a-Ge17S4Se79 by ML-r2SCAN with HSE06's shift (remark: a learned potential made the glass; this method failed a lab check) -> estimated optical band gap Eg from the Tauc plot 1.7 eV
rhombohedral SrHf(AlO3)2 in R-3, temperature: 300 by ML-r2SCAN meta-GGA -> directionally averaged lattice thermal conductivity κl at 300 K for a monoisotopic composition (Peierls–Boltzmann equation, r2SCAN) 7 W m⁻¹ K⁻¹
rhombohedral CaSc2ZrO6 in R3 by ML-r2SCAN meta-GGA -> electronic part of the relative permittivity (εel) 4.1
Nd2O2Se(01-11)/SnO2(110) heterojunction by ML-r2SCAN+rVV10 with HSE06 band edges (remark: 4f levels left out) -> valence band offset ΔEv (positive if lower in the substrate) 2.7 eV
monoclinic SrCaSnP2O9 in C2/m by ML-HSE06 hybrid DFT -> static dielectric constant ε0 10
Al0.25Ga0.75P/AlP on In0.49Ga0.51As(110) by ML-HSE06 + spin-orbit coupling (remark: this method failed a lab check) -> valence band offset ΔEv (positive if lower in the second layer) 0.4 eV
triclinic Cs2Al2S(PS4)2 in P-1, (001) surface plane, from the bulk band edges by ML-r2SCAN meta-GGA -> ionization potential 5.5 eV
SrSi(PO4)2 in C2/m by ML-r2SCAN meta-GGA (remark: without LO-TO splitting) -> highest-frequency Γ mode without LO–TO splitting 1227 cm⁻¹